SrNi2Sb2C (space group I4/mmm), neutral C vacancy, C-rich by ML-r2SCAN meta-GGA -> E<sub>f</sub> -0.05 eV
CrUOGe<sub>2</sub> (space group No. 12) by ML-HSE06 hybrid DFT -> estimated energy band gap 0.00 eV
LaScO3/CaZr0.25Sn0.75O3 on LaGa0.5Sc0.5O3(001) by an ML model of a dielectric-dependent hybrid + spin-orbit coupling (remark: this method failed a lab check) -> valence band offset E<sub>v</sub>(LaScO<sub>3</sub>) − E<sub>v</sub>(CaZr<sub>0.25</sub>Sn<sub>0.75</sub>O<sub>3</sub>) 0.79 eV
wurtz-stannite copper zinc silicon sulfide, V<sub>Si</sub> defect by ML-HSE06 hybrid DFT (remark: further charges may be stable) -> (+/0) charge transition level above the VBM 0.44 eV
β-Al1.25Ga0.75O3/β-Al0.25In0.5Ga1.25O3 on β-Al0.25In0.5Ga1.25O3(010) by an ML model of a dielectric-dependent hybrid + spin-orbit coupling (remark: this method failed a lab check) -> conduction band offset E<sub>c</sub>(β-Al<sub>0.25</sub>In<sub>0.5</sub>Ga<sub>1.25</sub>O<sub>3</sub>) − E<sub>c</sub>(β-Al<sub>1.25</sub>Ga<sub>0.75</sub>O<sub>3</sub>) -1.34 eV
C<sub>12</sub>H<sub>33</sub>F<sub>12</sub>N<sub>6</sub>NaO<sub>12</sub>Si<sub>2</sub> (space group No. 2) by ML-HSE06 hybrid DFT -> estimated energy band gap 6.06 eV
CaNiZn (space group No. 14) by ML-r2SCAN+rVV10 -> E<sub>f</sub> -0.22 eV per atom
amorphous Al47Sn27Te26 by ML-r2SCAN meta-GGA (remark: a learned potential made the glass) -> dielectric constant κ (static) 18.1
BeZnSn<sub>2</sub>As<sub>4</sub> (space group No. 121) by ML-HSE06+D3 -> estimated energy band gap 0.86 eV
Ti<sub>3</sub>Mn<sub>4</sub>Ga<sub>3</sub>Fe<sub>2</sub> (space group No. 115), gallium–iron anti-site defect pair, charge: 0 by ML-r2SCAN meta-GGA -> energy required to interchange two atoms on nearby lattice sites 0.01 eV
MgRh6Bi4 (space group P-6m2) by ML-r2SCAN meta-GGA -> modulus of rigidity (G) 30.9 GPa
Sr<sub>2</sub>Zn<sub>2</sub>SnSi (space group No. 187) by ML-r2SCAN meta-GGA -> plasma frequency ω<sub>p</sub> 1.59 eV